Estimates, from a fitted model

compound | ML-estimated high-frequency dielectric constant
Mg0.97Mn0.03As2: 9.0
Al2InN3: 4.74
Al12Mg2Sr2O22 (space group R-3m, no. 166): 2.65
RbFeMo2S8: 6.3
Pm2S3: 7.3
Al0.9In0.1P (space group P6_3mc, no. 186): 7.5
HfS1.3Se0.7: 7.6
YbH3: 7.3
MnBi0.2Sb1.8Te4: 30.0
Fe2Ta2Gd2Sr2O13: 4.81
Ag3LiI4: 4.17
Tl0.75InAg0.25O2: 5.3
GaZn2RbS4: 4.40
Cs4Ni0.06Ir0.94O4: 3.76
CuLiF3: 2.44
Sn0.85Te0.15Br4: 3.97